A fitted model's guesses

We ran ML-r²SCAN and r²SCAN+rVV10 on Sc$_2$Te$_3$ in #12 and found that its static relative permittivity is 23.9.
When CuPd(110) deposited on Li$_2$CO$_3$(001) is calculated with ML-r²SCAN+rVV10 (remark: this method failed a lab check), the work of separation W$_{sep}$ is 0.50 J/m².